Output of a DFT surrogate for real and hypothetical materials (not first-principles results).

[ML-r2SCAN+rVV10] ScGeSeP(100) surface (P21/m, no. 11): surface formation energy = 0.43 J m-2
[ML-r²SCAN] LiMnSe2 (Pbcn), (010) surface: surface formation energy = 0.33 J m-2
[ML-r2SCAN+rVV10] Mg3SbP(0001) surface (P-31m, no. 162): surface formation energy = 0.65 J m-2
[ML-r²SCAN] Ca4Sc7TcO16(001) surface (Pmc21, no. 26): surface formation energy = 1.38 J m-2